Surrogate-model predictions

Ni(001) on Ti5Si3(10−10)
functional: ML-estimated r²SCAN+rVV10
remark: this method has passed no lab check, and failed one on pairs that react
ideal work of separation (W_sep): 5.2 J m-2

Ta2Se(001) (P4/nmm)/SrTl(110) (Pm-3m) stack
functional: ML-estimated r²SCAN+rVV10
separation work: 0.82 J m-2

MnIr(101) (P4/mmm)/AgI(111)B (F-43m) stack
functional: ML-estimated r²SCAN+rVV10
remark: this method failed a lab check: work of separation
separation work: 1.27 J m-2

P-3m1 Ti2O(0001) on Pm-3n Nb3Te(111)
functional: ML-estimated r²SCAN+rVV10
separation work: 4.3 J m-2

Nb2GaC(0001) (P6_3/mmc)/GaAs(111)B (F-43m) stack
functional: ML-estimated r²SCAN+rVV10
remark: this method failed a lab check: work of separation
separation work: 3.67 J m-2

LuMg(110) (Pm-3m)/CuBSe2(101) (I-42d) stack
functional: ML-estimated r²SCAN+rVV10
remark: this method failed a lab check: work of separation
separation work: 2.2 J m-2

TiAlN2(110) (P4/mmm) [rock salt (100)]/GaN(110) (F-43m) stack
functional: ML-estimated r²SCAN+rVV10
remark: this method failed a lab check: work of separation
separation work: 1.55 J m-2

TiGe2(001) (Fddd)/CuI(111)A (F-43m) stack
functional: ML-estimated r²SCAN+rVV10
remark: this method failed a lab check: work of separation
separation work: 0.84 J m-2

MnF2(101) (P4_2/mnm)/TcP3(100) (Pnma) stack
functional: ML-estimated r²SCAN+rVV10
separation work: 0.7 J m-2

LaSe(100) (Fm-3m)/V3Ge(100) (Pm-3n) stack
functional: ML-estimated r²SCAN+rVV10
separation work: 1.79 J m-2

Cmcm Zr3AlN(001) on R-3m PdCoO2(01-12)
functional: ML-estimated r²SCAN+rVV10
separation work: 3.51 J m-2

NaInSe2(11-20) (R-3m)/ScF3(110) (Pm-3m) stack
functional: ML-estimated r²SCAN+rVV10
separation work: 0.88 J m-2

AgAlTe2(110) (I-42d)/BeSiN2(100) (Pna2_1) stack
functional: ML-estimated r²SCAN+rVV10
separation work: 1.81 J m-2

R32 Ni3Se2(01-12) on Pm-3m SrTl(100)
functional: ML-estimated r²SCAN+rVV10
separation work: 1.88 J m-2

NbAs2(001) (C2/m)/SnO2(100) (P4_2/mnm) stack
functional: ML-estimated r²SCAN+rVV10
remark: this method failed a lab check: work of separation
separation work: 2.82 J m-2

Cd(0001) on Si-terminated RuSi(111)
functional: ML-estimated r²SCAN+rVV10
remark: this method has passed no lab check, and failed one on pairs that react
ideal work of separation (W_sep): 1.41 J m-2

SrAg5(0001) (P6/mmm)/ZnWO4(110) (P2/c) stack
functional: ML-estimated r²SCAN+rVV10
remark: this method failed a lab check: work of separation
separation work: 1.51 J m-2

Ga2O3(0001) (R-3c)/KBiS2(10-14) (R-3m) stack
functional: ML-estimated r²SCAN+rVV10
separation work: 1.05 J m-2

Fddd TiSi2(010) on P4/nmm PrOI(001)
functional: ML-estimated r²SCAN+rVV10
remark: this method failed a lab check: work of separation
separation work: 0.31 J m-2

HgIn(01-12) (R-3m)/Al2O3(01-12) (R-3c) stack
functional: ML-estimated r²SCAN+rVV10
remark: this method failed a lab check: work of separation
separation work: 0.56 J m-2

Ta2Ni(211) (I4/mcm)/Co2FeAl(100) (Fm-3m) stack
functional: ML-estimated r²SCAN+rVV10
separation work: 5.55 J m-2

FePd(101) (P4/mmm)/Ti2AlN(0001) (P6_3/mmc) stack
functional: ML-estimated r²SCAN+rVV10
separation work: 4.83 J m-2

Cu(111) (Fm-3m)/Co(110) (Fm-3m) stack
functional: ML-estimated r²SCAN+rVV10
separation work: 3.31 J m-2

Co2MnGa(100) (Fm-3m)/NiAl(110) (Pm-3m) stack
functional: ML-estimated r²SCAN+rVV10
separation work: 4.03 J m-2

MoP(10-10) (P-6m2)/Zr2Si(101) (I4/mcm) stack
functional: ML-estimated r²SCAN+rVV10
separation work: 3.32 J m-2

Cu3Au(111) on OsO2(101)
functional: ML-estimated r²SCAN+rVV10
remark: this method has passed no lab check, and failed one on pairs that react
ideal work of separation (W_sep): 1.93 J m-2

NbN(10-10) (P-6m2)/Al5C3N(0001) (P6_3/mmc) stack
functional: ML-estimated r²SCAN+rVV10
remark: this method failed a lab check: work of separation
separation work: 1.31 J m-2

MoO3(100) (Pnma)/HgF2(110) (Fm-3m) stack
functional: ML-estimated r²SCAN+rVV10
separation work: 0.21 J m-2

Na(100) (Im-3m)/SrN6(001) (Fddd) stack
functional: ML-estimated r²SCAN+rVV10
remark: this method failed a lab check: work of separation
separation work: 0.49 J m-2

Hf3AlN(001) (Cmcm)/GaN(111)B (F-43m) stack
functional: ML-estimated r²SCAN+rVV10
remark: this method failed a lab check: work of separation
separation work: 4.02 J m-2

Fm-3m ZrN(100) on Pna21 ZnSiN2(100)
functional: ML-estimated r²SCAN+rVV10
remark: this method failed a lab check: work of separation
separation work: 2.12 J m-2

Pm-3m TbHg(100) on Cmcm CrB(111)
functional: ML-estimated r²SCAN+rVV10
separation work: 3.28 J m-2